Estimated by a model fitted to DFT

Compound  Method  Remark  Ideal work of separation [J m-2]
hexagonal TiSe(10-10) on a rock-salt HoN(100) substrate  estimated r2SCAN+rVV10  this method failed a lab check: work of separation  1.18
cubic HfN(100) on a cubic MgPd(100) substrate  estimated r2SCAN+rVV10  -  3.33
cubic TaC(100) on a rhombohedral GeSb2Te4(0001) substrate  estimated r2SCAN+rVV10  this method failed a lab check: work of separation  0.68
cubic LaPt2(110) on a rock-salt HoS(100) substrate  estimated r2SCAN+rVV10  -  1.96
orthorhombic HfSi2(010) on an A15 Nb3Au(100) substrate  estimated r2SCAN+rVV10  -  4.79
cubic ZrIr3(100) on a rhombohedral Zr3O(10-11) substrate  estimated r2SCAN+rVV10  -  5.33
fcc Ag(111) on a tetragonal HfH2(101) substrate  estimated r2SCAN+rVV10  -  1.88
hexagonal Mo2GaC(0001) on a cubic LiZn(100) substrate  estimated r2SCAN+rVV10  -  3.05
I4/mmm In(101) on P3121 Te(10-10)  estimated r2SCAN+rVV10  this method failed a lab check: work of separation  0.56
I4/mcm Mo2B(101) on I4/mmm In(101)  estimated r2SCAN+rVV10  -  2.81
C49 ZrSi2(010) on a hexagonal Be(0001) substrate  estimated r2SCAN+rVV10  -  3.07
fcc Ag(100) on a cubic Ge(110) substrate  estimated r2SCAN+rVV10  this method failed a lab check: work of separation  1.75